Values estimated by a neural network (not first-principles results)

Cl6 Rb2 Ti1(111) surface [Fm-3m], from the bulk band edges; ML-r2SCAN+rVV10; IP 6.89 eV
AgMnPdO4 [Imma], (121) surface, from the bulk band edges; ML-HSE06 hybrid DFT; IP 6.18 eV
Br1 Cr1 O3 Sr2(101) surface [P4/nmm], from the bulk band edges; ML-r2SCAN+rVV10; IP 4.22 eV
Ag2 Ca1 S4 Si1(110) surface [I-42m], from the bulk band edges; ML-HSE06 hybrid DFT; IP 5.63 eV
C4H14MnS8O6(010) surface [P-1], from the bulk band edges; ML-HSE06 hybrid DFT; IP 5.81 eV
Au1 La1 Se1 Sr1 Te2(130) surface [Cmcm], from the bulk band edges; ML-r2SCAN+rVV10; IP 4.40 eV
Ba1 Br1 O2 Sb1(010) surface [Cmcm], from the bulk band edges; ML-HSE06 hybrid DFT; IP 6.33 eV
O6 Pb2 Zr1(101) surface [P42/mnm], from the bulk band edges; ML-HSE06 hybrid DFT; IP 7.83 eV
Cl1 O3 Sc1 Sr2(20-1) surface [C2/m], from the bulk band edges; ML-HSE06 hybrid DFT; IP 6.27 eV
RbNa2NbO4 [P21/m], (100) surface, from the bulk band edges; ML-r2SCAN meta-GGA; IP 4.62 eV
trigonal KLiSO4(10-10) surface, from the bulk band edges; ML-HSE06 hybrid DFT; IP 7.07 eV
Mo1 S4 Zr1(010) surface [Amm2], from the bulk band edges; ML-r2SCAN+rVV10; IP 5.97 eV